According to ML-DFT-r2SCAN, Ni4Mn2La3SrO6 (C2/c) has a real part ε1 of the complex permittivity for 633 nm light of 5.0.
At the ML-DFT-r2SCAN level, BaCo2C2 (I4/mmm) shows a real part ε1 of the complex permittivity for 633 nm light of 1.5.
According to ML-DFT-r2SCAN, Al15Au (Pm-3m) has a real part ε1 of the complex permittivity for 633 nm light of -47.2.
At the ML-DFT-r2SCAN level, ordered Th2Sn0.5Ge0.5 (P4/mcc) shows a real part ε1 of the complex permittivity for 633 nm light of -7.1.
At the ML-DFT-r2SCAN level, Ta8Ga7Fe7Ni10Ir4 (Pmmm) shows a real part ε1 of the complex permittivity for 633 nm light of 6.8.
According to ML-DFT-r2SCAN, Ca4Si8AgIr6F (P-4m2) has a real part ε1 of the complex permittivity for 633 nm light of -7.9.
According to ML-DFT-r2SCAN, AlFeCr2 (Immm) has a real part ε1 of the complex permittivity for 633 nm light of 12.2.
At the ML-DFT-r2SCAN level, Os5Nb2Zr3Y5Ca5 (P4/nmm) shows a real part ε1 of the complex permittivity for 633 nm light of 0.6.
At the ML-DFT-r2SCAN level, Cr5Rh6Zn (Immm) shows a real part ε1 of the complex permittivity for 633 nm light of -7.6.
At the ML-DFT-r2SCAN level, Ni7GeAs2 (Cmcm) shows a real part ε1 of the complex permittivity for 633 nm light of -7.1.
At the ML-DFT-r2SCAN level, Zn5AgBa (P4/mmm) shows a real part ε1 of the complex permittivity for 633 nm light of -13.2.
At the ML-DFT-r2SCAN level, Co2Zr3Mg2 (C2/m) shows a real part ε1 of the complex permittivity for 633 nm light of 0.8.
At the ML-DFT-r2SCAN level, ZnPtY2 (P2_1/m) shows a real part ε1 of the complex permittivity for 633 nm light of -7.9.
According to ML-DFT-r2SCAN, GaY3C3 (Pmma) has a real part ε1 of the complex permittivity for 633 nm light of 2.0.
At the ML-DFT-r2SCAN level, Au5IrSc2Mg2Th4La12 (P4/mmm) shows a real part ε1 of the complex permittivity for 633 nm light of -10.2.
According to ML-DFT-r2SCAN, Sr4Ge3P2PdPt8 (I4/mmm) has a real part ε1 of the complex permittivity for 633 nm light of -1.0.